Note: every value here is a machine-learned estimate of the named method's result; none was calculated or measured. Some random noise has been added.

The short answer is that the ML-predicted DFT-HSE06 binding energy (neutral defects, energy released on pairing) for a complex of Se substituting for O and a Na interstitial defect in cubic yttria (Ia-3) is about 0.1 eV.
The ML-predicted DFT-HSE06 data give the Eb for neutral pair from neutral constituents (> 0 is attractive) for Ta on a lattice site complexed with vanadium on a lattice site in germanium as 1.4 eV.
The segregation energy per atom (most stable interface position minus a position inside the semiconductor) for Zn occupying one Si site at the boundary between SiGe(110) and a film of Cd (remark: an idealized interface), according to ML-predicted DFT-r2SCAN, is -1.0 eV.
The entry for the (B$_{i}$–Cl$_{i}$) defect complex in cadmium telluride records the ML-predicted DFT-HSE06 binding energy E$_b$ (isolated defects minus complex) for neutral defects as 2.64 eV.
If you need the work of separation (relaxed, with the impurity staying on whichever surface gives the lower energy) for ZrO<sub>2</sub>(-111) (baddeleyite type) coated with Ru(0001), with Cl at 0.57 monolayer coverage at the boundary (remark: this method failed a lab check: a work of adhesion's change between two substrates), ML-predicted r2SCAN+rVV10 gives 0.6 J/m2.
When N at a site normally held by Si located at the Si(111)/CrGe (FeSi type) boundary (remark: an idealized interface) is treated with ML-predicted DFT-r2SCAN, the segregation energy (dopant energy at the best interface site minus that inside the semiconductor) is about -2.8 eV.
ML-predicted r2SCAN+rVV10 relaxed work of separation (impurity left on the energetically preferred surface) for the interface between Ag(001) and Ru-terminated caesium chloride-structured RuSi(111) containing 1.0e15 atoms/cm² of Mg (remark: this method has passed no lab check, and failed one on pairs that react): 2.3 J/m2.
Based on ML-predicted DFT-HSE06, the binding energy (positive if they attract) (between neutral defects) for the V_O–C_i center in zirconium orthosilicate (ZrSiO4) (I4_1/amd, #141) is estimated at 4.94 eV.
For the defect-pair binding energy of As substituting for S next to an added Cr atom on top of the layer in 1L-MoS<sub>2</sub> (remark: all defects neutral), ML-predicted DFT-HSE06 yields 1.86 eV.
We report the ML-predicted DFT-r2SCAN bulk-to-interface segregation energy for Te occupying one Si site at the boundary between Si(110) and a film of PdSi (remark: an idealized interface) as -1.72 eV.
Going by ML-predicted DFT-HSE06, the binding energy (neutral defects, > 0 is attractive) for W on Si's site next to interstitial F in Si2N2O (Cmc21) should be 3.3 eV.
ML-predicted DFT-r2SCAN puts the segregation energy (minimum dopant energy over interface sites minus its energy within the semiconductor) for an interstitial C atom where Hf<sub>2</sub>Si meets Ge(100) (remark: an idealized interface) at -4.6 eV.
Using ML-predicted DFT-HSE06, we find that the trapping energy (energy released when the neutral cluster binds one more neutral interstitial) for one Zn atom in an interstitial position added to a complex of one vacancy and four P on adjoining lattice sites in silicon is 4.2 eV.
